Ba2Sr2NiPdS6 [P2_1], neutral sulfur vacancy defect, S-rich conditions by ML-r²SCAN → formation energy 2.09 eV
Y3Fe2Ge3 [Cmcm], neutral yttrium vacancy defect, Y-rich conditions by ML-r²SCAN → formation energy 3.13 eV
ScPd2Sb [P63/mmc], neutral Sc vacancy, Sc-rich by ML-r²SCAN → formation energy 2.86 eV
ScAsS3 [Pnma], neutral sulfur vacancy defect, S-rich conditions by ML-r²SCAN → formation energy 1.57 eV
Sc4HfSiO4(SbO4)4 [Imma], neutral oxygen vacancy defect, O-rich conditions by ML-r²SCAN → formation energy 2.94 eV
AlNi2Si [R-3m], neutral silicon vacancy defect, Si-rich conditions by ML-r²SCAN → formation energy 1.51 eV
In2NbO5 [P1], neutral indium vacancy defect, In-rich conditions by ML-r²SCAN → formation energy 1.46 eV
Hf2AuZn6 [P-3m1], neutral hafnium vacancy defect, Hf-rich conditions by ML-r²SCAN → formation energy 2.42 eV
Sr3Al2Ge2 [Immm], neutral strontium vacancy defect, Sr-rich conditions by ML-r²SCAN → formation energy 2.32 eV
Cd3ZnTe4 [R3m], neutral tellurium vacancy defect, Te-rich conditions by ML-r²SCAN+rVV10 → formation energy 2.42 eV
CsTe3CS4 [P2_1], neutral carbon vacancy defect, C-rich conditions by ML-r²SCAN+rVV10 → formation energy 0.49 eV
ZrW3O8 [P3m1], neutral zirconium vacancy defect, Zr-rich conditions by ML-r²SCAN+rVV10 → formation energy 7.52 eV
La3Ti2O6 [I4/mmm], neutral oxygen vacancy defect, O-rich conditions by ML-r²SCAN+rVV10 → formation energy 6.36 eV
F3Sn5 [Cmcm], neutral fluorine vacancy defect, F-rich conditions by ML-r²SCAN → formation energy 3.79 eV
TlAl2P3 [Cc], neutral phosphorus vacancy defect, P-rich conditions by ML-r²SCAN → formation energy 2.87 eV
Pb2Pa2O7 [Cmmm], neutral oxygen vacancy defect, O-rich conditions by ML-r²SCAN → formation energy 4.41 eV
Ca2MgAg3SbP2 [Cm], neutral Mg vacancy, Mg-rich by ML-r²SCAN → formation energy 1.75 eV
BaLaSbTiO6 [Pma2], neutral oxygen vacancy defect, O-rich conditions by ML-r²SCAN+U → formation energy 4.46 eV
MnCo4Ru2B5 [P-3m1], neutral manganese vacancy defect, Mn-rich conditions by ML-r²SCAN → formation energy 1.58 eV
Nb2Pt3Se8 [Pbam], neutral selenium vacancy defect, Se-rich conditions by ML-r²SCAN+rVV10 → formation energy 2.42 eV
MgFeRuSi [F-43m], neutral silicon vacancy defect, Si-rich conditions by ML-r²SCAN → formation energy 2.01 eV
La4Si2O7Se3 [I4_1/amd], neutral selenium vacancy defect, Se-rich conditions by ML-r²SCAN → formation energy 4.30 eV
CaBi2Te4 [P2/c], neutral tellurium vacancy defect, Te-rich conditions by ML-r²SCAN+rVV10 → formation energy 1.89 eV
ZrAg3Mn2 [P-3m1], neutral Mn vacancy, Mn-rich by ML-r²SCAN → formation energy 0.89 eV